Machine-learning estimates, not calculations

| crystal | space group | case | method | remark | charge-state transition level (−1/−3) referenced to the VBM [eV] |
|---|---|---|---|---|---|
| monoclinic HfO2 | P2_1/c | Li–O complex (Li(Hf)–O(i)) | ML-estimated HSE06 | shallow levels aren't counted | 2.12 |